Estimates from a network trained on simulations for known or invented materials (not simulated directly)

| compound | functional | remark | interfacial work of separation [J/m²] |
|---|---|---|---|
| cubic Laves phase YNi2(100)/tetragonal AgGaS2(101) | ML-r2SCAN+rVV10 | this method failed a lab check | 2.7 |
| Fm-3m Co2MnSn(100) on P63/mmc CrSb(10-10) | ML-r2SCAN+rVV10 | this method failed a lab check | 3.0 |
| hexagonal Ni3N(11-21)/tetragonal Pb2ZrTiO6(110) [perovskite (100)] | ML-r2SCAN+rVV10 | this method failed a lab check | 1.8 |
| cubic BaZrO3(110)/tetragonal HfO2(100), fit 2 | ML-r2SCAN+rVV10 | this method failed a lab check | 2.1 |
| tetragonal CuAlSe2(103)/tetragonal GeO2(100) | ML-r2SCAN+rVV10 | this method failed a lab check | 0.8 |
| Fm-3m HoTe(100) on P-3m1 CaCd2P2(0001) | ML-r2SCAN+rVV10 | this method failed a lab check | 0.8 |
| cubic LaSn3(110)/cubic AlAs(100) | ML-r2SCAN+rVV10 | this method failed a lab check | 1.4 |
| tetragonal WSi2(110)/TiSi2(010) (Fddd) | ML-r2SCAN+rVV10 | this method failed a lab check | 3.5 |
| orthorhombic SrGd2O4(001)/orthorhombic SrCO3(101), fit 3 | ML-r2SCAN+rVV10 | this method failed a lab check | 0.9 |
| cubic CdSe(110)/cubic TiNiSn(110), fit 2 | ML-r2SCAN+rVV10 | this method failed a lab check | 2.1 |
| cubic CsF(100)/tetragonal Ba2HfS4(001) | ML-r2SCAN+rVV10 | this method failed a lab check | 0.5 |
| Pnma LaGaO3(001) on Fm-3m ThN(100) | ML-r2SCAN+rVV10 | this method failed a lab check | 2.3 |
| R-3c Ga2O3(01-12) on Fd-3m Bi2Sn2O7(110) | ML-r2SCAN+rVV10 | this method failed a lab check | 1.1 |
| orthorhombic PtGe2(010)/cubic LaTe(100) | ML-r2SCAN+rVV10 | this method failed a lab check | 1.6 |
| cubic HfO2(111)/cubic AgBr(100), fit 2 | ML-r2SCAN+rVV10 | this method failed a lab check | 0.5 |
| fcc Ni(110)/tetragonal LaCuOSe(100) | ML-r2SCAN+rVV10 | this method failed a lab check | 1.9 |
| Fm-3m HgF2(111) on I-4 ZnIn2Se4(100) | ML-r2SCAN+rVV10 | this method failed a lab check | 0.8 |
| Pna21 ZnGeN2(100) on Fm-3m K2Te(110), fit 3 | ML-r2SCAN+rVV10 | this method failed a lab check | 0.8 |
| cubic ScPt(110)/trirutile MgSb2O6(100) | ML-r2SCAN+rVV10 | this method failed a lab check | 3.5 |
| L12 NbIr3(100)/monoclinic AlGa3N4(010) [wurtzite (11-20)] | ML-r2SCAN+rVV10 | this method failed a lab check | 3.6 |
| L12 NbIr3(110)/cubic RbBr(110) | ML-r2SCAN+rVV10 | this method failed a lab check | 0.9 |
| tetragonal Sn(100)/phase III KNO3(11-20) | ML-r2SCAN+rVV10 | this method failed a lab check | 0.2 |
| rhombohedral As(0001)/trigonal Sb2Te(0001) | ML-r2SCAN+rVV10 | this method failed a lab check | 0.4 |
| trigonal TiSe2(0001)/rhombohedral ScBO3(10-14) | ML-r2SCAN+rVV10 | this method failed a lab check | 0.3 |
| 4H-CdBr2(0001) [4H polytype]/hexagonal InN(11-20) | ML-r2SCAN+rVV10 | this method failed a lab check | 0.3 |
| rhombohedral MoS2(0001)/orthorhombic Si2N2O(110) | ML-r2SCAN+rVV10 | this method failed a lab check | 0.4 |
| tetragonal Pt3Ge(112)/cubic NaBr(100), fit 2 | ML-r2SCAN+rVV10 | this method failed a lab check | 0.5 |
| R-3m NaLuS2(0001) on Pnma LaLuO3(001) | ML-r2SCAN+rVV10 | this method failed a lab check | 0.7 |
| orthorhombic Ca3SiO(110)/cubic LaN(100) | ML-r2SCAN+rVV10 | this method failed a lab check | 1.0 |
| cubic TiN(100)/rhombohedral Y6WO12(01-12) | ML-r2SCAN+rVV10 | this method failed a lab check | 1.2 |
| P-3m1 CaMg2As2(10-11) on R-3 CaSnO3(0001) | ML-r2SCAN+rVV10 | this method failed a lab check | 1.0 |
| orthorhombic Si2N2O(110)/β-YSF(0001) | ML-r2SCAN+rVV10 | this method failed a lab check | 1.5 |